To the reader: each result here is what a machine-learned model estimates the named functional would give, not a calculation or measurement. Some random noise has been added.

The ML-estimated HSE06 functional places the pair binding energy for In at a site normally held by Si and the Mg_Si substitutional defect side by side in Si (Fd-3m) (remark: all defects neutral) at 0.92 eV.
In this work, the pair stabilization energy (energy saved by combining two neutral defects into a neutral complex) for a complex of the Nb interstitial and an interstitial Ag atom at nearest-neighbour separation in Ge at the ML-estimated HSE06 level is 0.8 eV.
With the ML-estimated HSE06 functional, the interstitial detachment energy (cost of moving the added interstitial far from the cluster, all species neutral) for the defect in silicon made by adding a single S interstitial to the vacancy-dopant cluster C3V works out to about 4.05 eV.
With exchange and correlation described by ML-estimated HSE06, the pair stabilization energy (energy saved by combining two neutral defects into a neutral complex) for one Y atom in place of a host Si atom adjacent to substitutional H on the Si site in SiGe, ordered as zinc blende (the real alloy is random) is 2.2 eV.
If you need the pair binding strength (energy by which the neutral pair lies below its separate neutral constituents) for the 1NN complex of the Zr_Ge substitutional defect with the Ag interstitial in SiGe (F-43m), ML-estimated HSE06 gives about 2.45 eV.
We consider the defect in Ge made by adding an extra Fe atom between lattice sites to the vacancy-dopant cluster Se3V, for which the ML-estimated HSE06 capture energy (drop in energy on adding one neutral interstitial to the neutral cluster) is 2.38 eV.
The entry for a defect pair in Ge (Fd-3m) with the N interstitial next to Re on the Ge sublattice records the ML-estimated HSE06 pair stabilization energy (energy saved by combining two neutral defects into a neutral complex) as about 2.46 eV.
